Surrogate-model predictions

Compound, Functional, Work of separation [J/m²]
Ta2C (01-11)/ZrIr3 (110) interface, ML-predicted r2SCAN+rVV10, 5.59